Estimates, from a fitted model

# ML-estimated high-frequency dielectric constant; ML-estimated shear modulus [GPa]; ML-estimated melting point [K]
Al2Hg3P2Rh6S20: 8.9 31 1200
KTbTe2 [R-3m]: 6.1 18 1600
BaEu2CoO5: 4.86 53 1900
Al0.4Co0.6F3: 2.30 41 980
Yb2HgO4: 4.22 46 2000
SmGaO3: 4.16 90 2000
Ga0.973Se0.97S0.03: 7.3 19 1200
YTmO3: 3.70 76 2500